Machine-learning estimates, not calculations

Within ML-predicted r2SCAN+rVV10, F-43m AlP(100) on top of Fm-3m Mg2Si(111) is found to have an ideal work of separation (W_sep) of 1.47 J m-2. Fm-3m TiC(100) on top of Fm-3m Th(111) was studied in ML-predicted r2SCAN+rVV10, where its ideal work of separation (W_sep) equals 2.86 J m-2. Fm-3m Ca(111) on top of P42/nmc Nb4O5(201) was studied in ML-predicted r2SCAN+rVV10, where its ideal work of separation (W_sep) equals 1.82 J m-2. Within ML-predicted r2SCAN+rVV10, P63/mmc Ti2AlN(0001) on top of P4/mmm FeNi(001) is found to have an ideal work of separation (W_sep) of 5.11 J m-2. P-4m2 AlInAs2(100) [zincblende (110)] on top of I4/mmm Th2N2Te(103) was studied in ML-predicted r2SCAN+rVV10, where its ideal work of separation (W_sep) equals 0.91 J m-2. P-3m1 Sm2O2S(0001) on top of P-3m1 Tm2O2S(0001) was studied in ML-predicted r2SCAN+rVV10, where its ideal work of separation (W_sep) equals 2.32 J m-2. Within ML-predicted r2SCAN+rVV10, Pm-3m NdHg(111) on top of F-43m BP(111)A (remark: this method failed a lab check: work of separation) is found to have an ideal work of separation (W_sep) of 2.6 J m-2. Within ML-predicted r2SCAN+rVV10, I41md NbP(001) on I-4 ZnGa2S4(100) (remark: this method failed a lab check: work of separation) is found to have an ideal work of separation (W_sep) of 2.02 J m-2. Within ML-predicted r2SCAN+rVV10, Fm-3m Au(100) on top of Pnma GeSe(100) (remark: this method failed a lab check: work of separation) is found to have an ideal work of separation (W_sep) of 1.14 J m-2. Cmcm Hf3AlN(001) on top of Fm-3m Pt(110) was studied in ML-predicted r2SCAN+rVV10, where its ideal work of separation (W_sep) equals 5.8 J m-2. Within ML-predicted r2SCAN+rVV10, C2 Ni5Ge3(100) on Fm-3m Co2FeAl(111) is found to have an ideal work of separation (W_sep) of 4.07 J m-2. Within ML-predicted r2SCAN+rVV10, I4/mmm Pt2Si(101) on top of F-43m ZnSe(111)A (remark: this method failed a lab check: work of separation) is found to have an ideal work of separation (W_sep) of 1.25 J m-2. CuAu(101)/BaF2(111) was studied in ML-predicted r2SCAN+rVV10 (remark: this method failed a lab check: a work of adhesion's change between two substrates), where its separation work equals 0.47 J m-2. Within ML-predicted r2SCAN+rVV10, I4/mmm TiAl3(101) on top of P6322 Ni3N(0001) is found to have an ideal work of separation (W_sep) of 4.33 J m-2. Within ML-predicted r2SCAN+rVV10, Pm-3m MgPd(100) on Cmcm Pd3Te2(010) is found to have an ideal work of separation (W_sep) of 2.34 J m-2. Within ML-predicted r2SCAN+rVV10, Fm-3m Rb2O(110) on R-3m SrNiF6(10-10) is found to have an ideal work of separation (W_sep) of 1.81 J m-2. Within ML-predicted r2SCAN+rVV10, P4/mmm NbIr(100) on top of R-3c LaCuO3(10-14) is found to have an ideal work of separation (W_sep) of 5.58 J m-2. Pnma Cr3C(010) on P63/mmc WB2(0001) was studied in ML-predicted r2SCAN+rVV10, where its ideal work of separation (W_sep) equals 6.74 J m-2. Pnma NiSi(001) on top of I41/a CaWO4(001) was studied in ML-predicted r2SCAN+rVV10 (remark: this method failed a lab check: work of separation), where its ideal work of separation (W_sep) equals 0.75 J m-2. I4/mcm RbN3(100) on top of I-42m Cu2HgSiTe4(103) was studied in ML-predicted r2SCAN+rVV10, where its ideal work of separation (W_sep) equals 0.36 J m-2. Fm-3m Al(100) on top of Fm-3m K2Te(111) was studied in ML-predicted r2SCAN+rVV10 (remark: this method failed a lab check: work of separation), where its ideal work of separation (W_sep) equals 0.27 J m-2. Within ML-predicted r2SCAN+rVV10, Pm-3m Cu3Au(110) on top of Pnma SrRuO3(010) is found to have an ideal work of separation (W_sep) of 2.35 J m-2. Fd-3m MgAl2O4(100) on top of P-43m Cu3NbS4(100) was studied in ML-predicted r2SCAN+rVV10, where its ideal work of separation (W_sep) equals 1.02 J m-2. Within ML-predicted r2SCAN+rVV10, Im-3m Ta(100) on top of P-3m1 SnSe2(0001) (remark: this method failed a lab check: work of separation) is found to have an ideal work of separation (W_sep) of 3.87 J m-2.